SrNd2HfO6 (P21/m) | ML-r2SCAN+U | energy of formation -3.68 eV/atom
amorphous Si86Zr14 at 2.456 g/cm³ | ML-r2SCAN+rVV10 (remark: a learned potential made the glass) | formation energy 0.10 eV/atom
amorphous Fe0.46La0.22Ni0.14P0.18 | ML-DFT-r2SCAN (remark: a learned potential made the glass; the modulus is about 15% above a fully relaxed glass's) | Young's modulus 77 GPa
Y4SiO8 (#12), (20-1) surface plane | ML-r2SCAN+rVV10 | ionization energy 6.47 eV
a-Al2O3 with a Sb3Zn overlayer | ML-DFT-r2SCAN (remark: a learned potential made the glass) | unrelaxed work of separation 0.42 J/m²
Pb-ended tetragonal perovskite-type PbTiO3(100) covered by W(110) | ML-r2SCAN+rVV10 (remark: this method failed a lab check) | work of separation 1.28 J/m²
C20H14O10Zn (#2), Cl_{O}, at the chemical potential limit most favorable to the defect | ML-r2SCAN with HSE06 band edges (remark: further charges may be stable) | formation energy with Fermi level in mid gap 1.59 eV
calcium titanium nitride Ca3TiN3 (#63), Ge_{N}, at the chemical potential limit most favorable to the defect | ML-r2SCAN with HSE06 band edges (remark: further charges may be stable) | formation energy with Fermi level in mid gap 2.49 eV
In8As7P (#216), O_{As}, at the chemical potential limit most favorable to the defect | ML-r2SCAN+rVV10 with HSE06 band edges (remark: further charges may be stable) | formation energy with Fermi level in mid gap 1.42 eV
Th3Zn4Ga6Cu14Ni6 (#7) | ML-DFT-r2SCAN | predicted band gap 0.00 eV
trimanganese silicide (Mn3Si) (#194), (10-12) surface plane | ML-DFT-r2SCAN | work function 4.08 eV
amorphous Mn92Mg4Al4 oxide | an ML model of a learned potential | density 3.68 g/cm³